Estimates for ideal, clean interfaces

Compound; Functional; Remark; Work of separation [J/m²]
P4/mbm Nb3B2(110) on Pbam Y4C5(010); ML-r2SCAN+rVV10; -; 4
YCuS₂(100) covered by SrSn(001); ML-r2SCAN+rVV10; this method failed a lab check: work of separation; 0.67
SrMnO₃(100) covered by CaGeN₂(001); ML-r2SCAN+rVV10; -; 3.22
Mo(110) on LiGaO2(010) (β-NaFeO2 structure); ML-r2SCAN+rVV10; this method failed a lab check: a work of adhesion's change between two substrates; 2.14
La₂Hf₂O₇(110) covered by SrMg(110); ML-r2SCAN+rVV10; this method failed a lab check: work of separation; 0.75
BaTe₃(100) covered by Pr₂O₂Te(103); ML-r2SCAN+rVV10; -; 0.61
SrNbO₃(100) covered by PtSn(10-10); ML-r2SCAN+rVV10; -; 1.64
C2/m CuAl(001) on P-3m1 BaMg2As2(0001); ML-r2SCAN+rVV10; this method failed a lab check: work of separation; 1.58
Pnma PtGe(101) on P63/mmc MnSb(10-10); ML-r2SCAN+rVV10; -; 1.69
FePt(100) covered by ThGe(100); ML-r2SCAN+rVV10; -; 3.38
Bi₂TeO₆(110) covered by ZrB₂(11-20); ML-r2SCAN+rVV10; this method failed a lab check: work of separation; 3.78
Cmcm ScGe(111) on Pm-3m PrHg(100); ML-r2SCAN+rVV10; -; 1.93
Pnma La2TiO5(001) on P-4m2 InGaP2(100) [zincblende (110)]; ML-r2SCAN+rVV10; -; 1.43
PtGe(001) covered by LaRh(010); ML-r2SCAN+rVV10; -; 2.49
Fm-3m Rh(110) on I4/mmm Ca2ZnN2(001); ML-r2SCAN+rVV10; this method failed a lab check: work of separation; 2.01
Sr₂Ta₂O₇(010) covered by Ba₂PbO₄(001); ML-r2SCAN+rVV10; -; 0.78
I4/mmm Mn3Ga(001) on R-3c LaCuO3(01-12); ML-r2SCAN+rVV10; -; 5.64
Ti₂AlN(10-10) covered by IrGe(101); ML-r2SCAN+rVV10; -; 2.46
Fm-3m HfN(100) on Pnma NiGe(101); ML-r2SCAN+rVV10; -; 2.8
Ta(110) coating on TaN(001) (rock salt type); ML-r2SCAN+rVV10; this method has passed no lab check, and failed one on pairs that react; 3.48
ThCl₄(101) covered by tetragonal PbTiO₃(100); ML-r2SCAN+rVV10; -; 0.55
Fm-3m Co2MnGa(111) on Fm-3m Pt(110); ML-r2SCAN+rVV10; -; 5.3
TiB₂(10-11) covered by ZrNi₃(10-10); ML-r2SCAN+rVV10; -; 4.53
SrPd₂(100) covered by Nb₃Sn(100); ML-r2SCAN+rVV10; -; 3.34
BaF₂(110) covered by MoSe₂(0001); ML-r2SCAN+rVV10; -; 0.26
TiTc(100) covered by Ni₂In₃(0001); ML-r2SCAN+rVV10; -; 3.2
MoN(10-10) covered by TiAlN₂(110) [rock salt (100)]; ML-r2SCAN+rVV10; -; 3.06
InSe(0001) (P6₃/mmc) covered by TaN(11-20) (P-62m); ML-r2SCAN+rVV10; this method failed a lab check: work of separation; 0.26
AgCoO₂(0001) covered by BaSb₂O₆(10-11); ML-r2SCAN+rVV10; -; 1.09
Ba₃P₄(010) covered by ZrS₂(0001); ML-r2SCAN+rVV10; -; 0.69
La(111) on TiSi2(010) (C54 structure); ML-r2SCAN+rVV10; this method has passed no lab check, and failed one on pairs that react; 2.83
P4/mmm CoPt(100) on R-3m Sr2NBr(10-14); ML-r2SCAN+rVV10; this method failed a lab check: work of separation; 1.55